Learned estimates of DFT results for possibly hypothetical materials

When tetragonal CrErO₄ (I4₁22, No. 98) is calculated with ML-HSE06 (remark: 4f levels left out), the estimated electronic band gap is 2.02 eV.

We ran ML-HSE06 on B5Si36N5 (Cm) and found that its estimated electronic band gap is 0.80 eV.